a-SiO2/a-HfO2 interface with Nd–P oxide interlayer (cation ratio 50:50)
functional: ML-r²SCAN
remark: a learned potential made the glass; this method failed a lab check; the HfO2 is largely crystalline
threshold-voltage change (ΔVTH): -0.439 V

monolayer InSe on Cd(10-10)
functional: ML-r2SCAN+rVV10
work of separation without relaxation: 0.34 J m⁻²

Mg(0001) in contact with paratellurite-structured TeO2(101)
functional: ML-r2SCAN+rVV10 with HSE06 band edges
ΦBn: 1.35 eV

amorphous Ge18Sb9S73
functional: ML-HSE
remark: a learned potential made the glass
estimated band gap excluding tail states: 2.84 eV

Si0.97Sc0.03O1.419N0.377 glass
functional: ML-HSE
remark: a learned potential made the glass
estimated band gap (tail states included): 4.66 eV

Pt1 Sn6 Sr2 in Amm2
functional: ML-r²SCAN
bulk modulus B0: 48.6 GPa

Al2 Cu4 Fe1 In1 O14 Pa4 in P2/m
functional: ML-r2SCAN+U+rVV10
shear modulus μ: 50 GPa

F26 Nb1 Rb9 Si3 in P4332
functional: ML-r²SCAN
hole effective mass: 48 mₑ

Mo in Im-3m, dilute Mn solute
functional: ML-r²SCAN
heat of solution ΔH_sol from the pure element: 0.24 eV

Li2H2P2O7·6H2O(11-1) surface in C2/c
functional: ML-r2SCAN+rVV10
ionization potential: 7.07 eV

B6 Cr1 Nb2 in Pmmm
functional: ML-r²SCAN
shear modulus μ: 217 GPa

Cu(001) on MoO3(100) (molybdite structure)
functional: ML-r2SCAN+rVV10 with HSE06 band edges
ΦBn: 0.36 eV